Si(110)/LaPt5 interface, with segregated Pt by ML-r2SCAN with HSE06 band edges (remark: this method failed a lab check) => φ_Bn 0.72 eV
rhombohedral Ra2Si7O16 in R-3, #148, Ra antisite on the Si site by ML-HSE (remark: further charges may be stable) => transition level ε(0/1-) measured from the VBM 1.69 eV
tetragonal Ti3CdBi9Rh3 in I41md, #109, Rh and Ti on each other's sites, charge: 0 by ML-r²SCAN => ΔE for site exchange of a nearby atom pair 1.35 eV
Hf in P6/mmm, dilute Al solute by ML-r²SCAN => solution energy E_sol (elemental solute reference) -0.53 eV
orthorhombic LiRaCl3 in Pnma, #62, (112) slab by ML-r²SCAN => surface energy 0.31 J/m2
tetragonal Li2UNpN4 in I-4m2, #119 by ML-r²SCAN => formation energy -1.33 eV per atom
F-43m ZnS(110) on F-43m CdSe(111)A, fit 2 by ML-r2SCAN+rVV10 with HSE06 band edges => valence band offset E_v(ZnS) − E_v(CdSe) -0.65 eV
glassy GeO2–Y2O3 (96.4 mol% GeO2, 3.6 mol% Y2O3) by ML-r²SCAN (remark: a learned potential made the glass) => formation energy -2.19 eV per atom
GaAs1−xPx (x = 0.375)/In0.25Ga0.75As0.75P0.25 heterojunction, coherently strained to (110)-oriented In0.25Ga0.75As by ML-HSE06 with spin–orbit coupling (remark: this method failed a lab check) => conduction band offset E_c(In0.25Ga0.75As0.75P0.25) − E_c(GaAs0.625P0.375) -0.11 eV
monoclinic AlPTe2S2 in C2, #5, (10-1) slab by ML-r²SCAN => surface energy 0.24 J/m2
orthorhombic K2MgTe2 in Ibam, #72 by ML-r²SCAN => formation energy -1.23 eV per atom
Si1−xGex (x = 0.875)/Si1−xSnx (x = 0.125) heterojunction, coherently strained to (001)-oriented GaAs by ML-HSE06 with spin–orbit coupling (remark: this method failed a lab check) => conduction band offset E_c(Si0.875Sn0.125) − E_c(Si0.125Ge0.875) -0.45 eV